Properties predicted by machine learning for known or invented materials (not first-principles results):

[ML-r2SCAN meta-GGA] (100) cubic LuRh13 surface [Fm-3c, no. 226]: work function φ = 4.59 eV
[ML-r2SCAN meta-GGA] (100) tetragonal SrF2Sn2 surface [P4/nmm, no. 129]: work function φ = 3.42 eV